# ML-estimated κ_L of EuMn2SbSn: 2.35 W/(m K)
# ML-estimated κ_L of Sn2SeTe3 (P63/mmc): 0.81 W/(m K)
# ML-estimated κ_L of Nd0.85Ru3FeBi12: 0.58 W/(m K)